formula  space group  functional  minimum plasma frequency [eV]
Ca2ORh4Zn3  P-4m2  ML-r²SCAN  1.8
CuPt2Zn4  Cmmm  ML-r²SCAN  5.1
MnRh2  P-3m1  ML-r²SCAN  2.8
Fe3LaLi2  P6/mmm  ML-r²SCAN  2.2
In2Ir3La  C2/m  ML-r²SCAN  2.0
Ni3C  R-3c  ML-r²SCAN  3.4
Al3Ni2Ir4Ru3  R-3  ML-r²SCAN  2.8
SrZnAl2Au4  R-3m  ML-r²SCAN  2.8
RhSc3Zn2  P-3m1  ML-r²SCAN  3.9
Sc4Rh2PdV  Imma  ML-r²SCAN  2.4
Ca2Ni3Zn2  C2/m  ML-r²SCAN  3.1
Hf4Zn3Ag  Pmm2  ML-r²SCAN  2.4